Estimates from a network trained on simulations for real and hypothetical materials (not simulated directly)

K14Mg4Cu2Si17Sn (P-1) by ML-HSE06 hybrid DFT => estimated band gap 1.40 eV
Cs2Zr(AsO4)2 (P-3m1, #164) by ML-HSE06 hybrid DFT => estimated band gap 5.86 eV
FrAuGaAlTe4 (I-4, #82) by ML-HSE06 hybrid DFT => estimated band gap 1.58 eV
Bi2NiCrO6 (I4mm, #107) by ML-HSE06 hybrid DFT => estimated band gap 1.23 eV
ZnIn2Sb3AsSe9 (R3) by ML-DD-r2SCANH with spin-orbit coupling => estimated band gap 1.52 eV
CsAgLi2Br4 (I222) by ML-HSE06 hybrid DFT => estimated band gap 4.30 eV
La(CsCO2)3 (R3m, #160) by ML-HSE06 hybrid DFT => estimated band gap 4.82 eV
Cs12Y10Ga8Co10N35 (P21) by ML-HSE06 hybrid DFT => estimated band gap 0.98 eV
Sr5In6Bi4Se10S10 (Pna2_1, #33) by ML-HSE06 hybrid DFT => estimated band gap 2.26 eV
Ti15Sb2S31 (R3m, #160) by ML-HSE06+D3 => estimated band gap 0.00 eV
Cd2LaAlGe2N6 (P1) by ML-DD-r2SCANH with spin-orbit coupling => estimated band gap 3.09 eV
Ba23MgNb4O32 (Cm, #8) by ML-HSE06 hybrid DFT => estimated band gap 0.87 eV
Er2HfS5 (P-1) by ML-HSE06 hybrid DFT (remark: 4f levels left out) => estimated band gap 2.29 eV
K2TlAsCl6 (P2_1/c, #14) by ML-HSE06 hybrid DFT => estimated band gap 2.54 eV
ErBi3Te2As2O9 (P4/nmm, #129) by ML-HSE06 hybrid DFT (remark: 4f levels left out) => estimated band gap 1.04 eV
Y2TiCd5Pb3O13 (P-4, #81) by ML-HSE06 hybrid DFT => estimated band gap 2.61 eV